Rough figures, taken from calculations and perturbed at random

1. h-BN (P63/mmc), Be on B's site next to Si on B's site: approximate HSE06 pair binding energy (neutral defects, positive if bound) 3.64 eV
2. monoclinic Ga₂O₃, V_{Ga}-Al_{Ga} associate: approximate HSE06 (remark: the host may rearrange around Al_Ga–v_Ga(-2); Al_Ga–v_Ga can rearrange into a lower defect; the host may rearrange around v_Ga(-2); v_Ga can rearrange into a lower defect) pair binding energy (Al_{Ga} (q = 0) + V_{Ga} (q = -2) ⇌ (Al_{Ga}–V_{Ga}) (q = -2), positive if bound) -0.21 eV
3. beta-Si3N4 (P63/m), vacancy of N next to a vacancy of Si: approximate HSE06 (0/−1) charge transition level below the CBM 4.34 eV
4. zinc blende GaSb (F4̄3m), V_{Sb}: approximate HSE06 (remark: v_Sb can rearrange into a lower defect; at or just beyond a band edge in HSE06) (+3/+1) charge transition level above the VBM 0.44 eV
5. monoclinic HfO₂, Nb_{Hf}-C_{O} associate: approximate HSE06 (remark: C_O–Nb_Hf(+5) may not be converged) pair binding energy (C_{O} (q = +4) + Nb_{Hf} (q = +1) ⇌ (C_{O}–Nb_{Hf}) (q = +5), positive if bound) -0.74 eV
6. ZrHfO₄ (Pc), Mg_{Hf}-La_{Zr} associate, ordered alloy: approximate HSE06 (remark: the host may rearrange around La_Zr–Mg_Hf(0); the host may rearrange around Mg_Hf(+1); a lower state of Mg_Hf(+1) may be missing) pair binding energy (La_{Zr} (q = -1) + Mg_{Hf} (q = +1) ⇌ (La_{Zr}–Mg_{Hf}) (q = 0), positive if bound) 1.46 eV
7. 4H-SiC, Si_{C}-O_{C} associate: approximate HSE06 (+2/0) charge transition level above the VBM 1.51 eV
8. MgO (Fm3̄m), Br hopping between interstitial positions, rock-salt, -1 charge state: approximate r2SCAN 3D migration barrier 1.71 eV